# Machine-learning estimates for real and hypothetical materials (not first-principles results)

With an ML model of the study of adsorption in HSE06 (starting from r2SCAN's structures), we obtain for monoclinic barium hafnium magnesium nitride BaHf₁₆Mg₈N₉(012) surface in Pm a HSE06 ΔE_ads(Cl) of -2.86 eV.
Calculations on tetragonal platinum copper boride Pt₂CuB₂(103) surface in I4/mmm with an ML model of the study of adsorption in HSE06 (starting from r2SCAN+rVV10's structures) yield a HSE06 ΔE_ads(S) of -1.31 eV.
With ML-r2SCAN+rVV10, we obtain for monoclinic Cs₃NaLa₄Te₄O₄ in Cc a formation enthalpy of -2.43 eV per atom.
Calculations on a Pd interstitial defect (Pdᵢ) in tetragonal magnesium mercury cadmium telluride MgHg₂CdTe₄ in I-42m (at the defect's most favorable μ limit) with ML-r2SCAN+rVV10 with HSE06 band edges (remark: further charges may be stable) yield a ΔH_f (E_F = E_VBM + E_g/2) of 1.35 eV.
Calculations on orthorhombic potassium manganese sulfide K₂Mn₃S₄ in Ibam with ML-r2SCAN meta-GGA (remark: without LO-TO splitting) yield a highest-frequency Γ mode without LO–TO splitting of 334 cm⁻¹.
With ML-r2SCAN meta-GGA, we obtain for Li3BH6 in P21/c a static ε_r of 8.7.
Calculations on CaO₂(001) with a TeO₃(10-11) overlayer with ML-r2SCAN+rVV10 with HSE06 band edges yield a barrier height for holes going from TeO₃ to CaO₂ of -1.63 eV.
Calculations on Mo₂N on top of GaN(0001) with ML-r2SCAN meta-GGA yield an interfacial energy σ of 1.32 J/m².
With ML-r2SCAN meta-GGA, we obtain for Pd₃B on top of Ga₂AsP(001) an interfacial energy σ of 0.45 J/m².
Calculations on rhombohedral lanthanum nitride La₄N₃(10-17) surface in R-3m with ML-r2SCAN+rVV10 yield a work function Φ of 2.57 eV.
With ML-r2SCAN+rVV10, we obtain for monolayer BiOBr on Al(110) a rigid work of separation of 0.31 J/m².
Calculations on orthorhombic zirconium titanium silicide ZrTi₂Si(131) surface in Cmcm with ML-r2SCAN meta-GGA yield a work function Φ of 4.02 eV.
With ML-r2SCAN+rVV10 with HSE06 band edges, we obtain for Pt3Sn(111) on Nb2O5(110) (B-type pentoxide structure) an n-type Schottky barrier of 1.55 eV.
With ML-r2SCAN+rVV10, we obtain for amorphous Al63Cr37 oxide (remark: a learned potential made the glass) a density (d) of 3.81 g/cm3.
With ML-r2SCAN with HSE06 band edges, we obtain for a missing Sb atom (v_Sb) in triclinic Y₃SbO₇ in P-1 (at the defect's most favorable μ limit) (remark: further charges may be stable) a ΔH_f (E_F = E_VBM + E_g/2) of 5.51 eV.
With ML-r2SCAN with HSE06 band edges, we obtain for NbPd3 on Si(111), with segregated F (remark: this method failed a lab check) an n-type Schottky barrier of 0.59 eV.